Estimates for ideal, clean interfaces

Calculations on hexagonal YSi$_{2}$(10$\bar{1}$0) grown on tetragonal Sn(101) with ML-r2SCAN+rVV10 yield a W$_{sep}$ of 1.14 J/m2.
Calculations on monoclinic Nb$_{2}$Se$_{3}$(10$\bar{1}$) grown on tetragonal SnO$_{2}$(110) with ML-r2SCAN+rVV10 (remark: this method failed a lab check: work of separation) yield a W$_{sep}$ of 0.59 J/m2.
With ML-r2SCAN+rVV10, we obtain for cubic K$_{2}$O(111) grown on cubic GaSb(111)A a W$_{sep}$ of 1.03 J/m2.
With ML-r2SCAN+rVV10, we obtain for trigonal IrGe$_{4}$(10$\bar{1}$1) grown on hexagonal WN(10$\bar{1}$0) a W$_{sep}$ of 0.97 J/m2.
With ML-r2SCAN+rVV10, we obtain for cubic HfMo$_{2}$(110) grown on monoclinic Y$_{2}$MoO$_{6}$(010) (remark: this method failed a lab check: work of separation) a W$_{sep}$ of 3.09 J/m2.
Calculations on hexagonal Tl(10$\bar{1}$1) grown on cubic GeTe(110) with ML-r2SCAN+rVV10 (remark: this method failed a lab check: work of separation) yield a W$_{sep}$ of 0.63 J/m2.
Calculations on orthorhombic PtSi(101) grown on tetragonal Nb$_{5}$Se$_{4}$(110) with ML-r2SCAN+rVV10 yield a W$_{sep}$ of 1.51 J/m2.
With ML-r2SCAN+rVV10, we obtain for monoclinic TaSb$_{2}$(001) grown on trigonal CaSb$_{2}$O$_{6}$(11$\bar{2}$0) (remark: this method failed a lab check: work of separation) a W$_{sep}$ of 4.06 J/m2.
Calculations on P63/mmc Na3As(0001) on Fmmm Rb2P3(111) with ML-r2SCAN+rVV10 yield a W$_{sep}$ of 0.29 J/m2.
Calculations on cubic Yb(111) grown on trigonal MgBe$_{2}$N$_{2}$(0001) with ML-r2SCAN+rVV10 (remark: this method failed a lab check: work of separation) yield a W$_{sep}$ of 0.64 J/m2.
With ML-r2SCAN+rVV10, we obtain for tetragonal NbIr(101) grown on tetragonal PaAs$_{2}$(001) a W$_{sep}$ of 2.81 J/m2.
Calculations on orthorhombic ZrGe$_{2}$(010) grown on monoclinic AlGa$_{3}$N$_{4}$(010) [wurtzite (11-20)] with ML-r2SCAN+rVV10 (remark: this method failed a lab check: work of separation) yield a W$_{sep}$ of 2.77 J/m2.
Calculations on hexagonal ZrB$_{2}$(0001) grown on orthorhombic Cu$_{2}$GeTe$_{3}$(121) with ML-r2SCAN+rVV10 yield a W$_{sep}$ of 2.83 J/m2.
With ML-r2SCAN+rVV10, we obtain for tetragonal FeNi(001) grown on monoclinic Al$_{2}$O$_{3}$(100) (remark: this method failed a lab check: work of separation) a W$_{sep}$ of 0.93 J/m2.
Calculations on the TaN-terminated Ta$_{2}$N(10$\bar{1}$1)/Ir(111) interface with ML-r2SCAN+rVV10 (remark: this method has passed no lab check, and failed one on pairs that react) yield a W$_{sep}$ of 3.93 J/m2.
With ML-r2SCAN+rVV10, we obtain for orthorhombic LaYO$_{3}$(001) grown on cubic RbCaF$_{3}$(110) a W$_{sep}$ of 1.72 J/m2.
With ML-r2SCAN+rVV10, we obtain for orthorhombic PdSi(101) grown on cubic Mo(100) a W$_{sep}$ of 4.05 J/m2.
Calculations on tetragonal MgH$_{2}$(100) grown on tetragonal HgCdTe$_{2}$(001) [zincblende (100)] with ML-r2SCAN+rVV10 yield a W$_{sep}$ of 0.36 J/m2.
With ML-r2SCAN+rVV10, we obtain for hexagonal SrCuAs(0001) grown on hexagonal CaAgP(10$\bar{1}$0) a W$_{sep}$ of 1.79 J/m2.
With ML-r2SCAN+rVV10, we obtain for Fm-3m ScSb(100) on Pm-3m NdCd(110) a W$_{sep}$ of 1.39 J/m2.
With ML-r2SCAN+rVV10, we obtain for the TiAl-terminated Ti$_{3}$AlN(001)/RuAl(110) interface (remark: this method has passed no lab check, and failed one on pairs that react) a W$_{sep}$ of 4.02 J/m2.
With ML-r2SCAN+rVV10, we obtain for orthorhombic Ru$_{2}$Si(001) grown on tetragonal Co$_{2}$B(101) a W$_{sep}$ of 4.12 J/m2.
Calculations on cubic Rh(110) grown on monoclinic Zn$_{2}$V$_{2}$O$_{7}$(021) with ML-r2SCAN+rVV10 (remark: this method failed a lab check: work of separation) yield a W$_{sep}$ of 1.64 J/m2.
With ML-r2SCAN+rVV10, we obtain for cubic Lu$_{2}$Sn$_{2}$O$_{7}$(110) grown on orthorhombic ScAlO$_{3}$(100) a W$_{sep}$ of 1.47 J/m2.
With ML-r2SCAN+rVV10, we obtain for cubic LaPd$_{3}$(100) grown on hexagonal MgB$_{2}$(10$\bar{1}$1) a W$_{sep}$ of 3.23 J/m2.
With ML-r2SCAN+rVV10, we obtain for cubic TmAu(110) grown on orthorhombic Si$_{2}$N$_{2}$O(100) (remark: this method failed a lab check: work of separation) a W$_{sep}$ of 3.15 J/m2.
Calculations on cubic Fe(110) grown on tetragonal CuAl$_{2}$(110) with ML-r2SCAN+rVV10 yield a W$_{sep}$ of 4.01 J/m2.
Calculations on hexagonal Mn$_{5}$Ge$_{3}$(10$\bar{1}$0) grown on rhombohedral GaF$_{3}$(01$\bar{1}$2) with ML-r2SCAN+rVV10 (remark: this method failed a lab check: work of separation) yield a W$_{sep}$ of 0.82 J/m2.
Calculations on Mo(110) on MoC(10−11) (tungsten carbide structure) with ML-r2SCAN+rVV10 (remark: this method has passed no lab check, and failed one on pairs that react) yield a W$_{sep}$ of 4.53 J/m2.
Calculations on cubic Pd(110) grown on tetragonal Cu$_{2}$HgGeS$_{4}$(103) with ML-r2SCAN+rVV10 (remark: this method failed a lab check: work of separation) yield a W$_{sep}$ of 2.29 J/m2.
Calculations on TaN(10$\bar{1}$0) (P$\bar{6}$m2) grown on cubic HoTl(110) with ML-r2SCAN+rVV10 yield a W$_{sep}$ of 2.3 J/m2.
With ML-r2SCAN+rVV10, we obtain for rhombohedral BaGeF$_{6}$(11$\bar{2}$0) grown on trigonal MgI$_{2}$(0001) a W$_{sep}$ of 0.18 J/m2.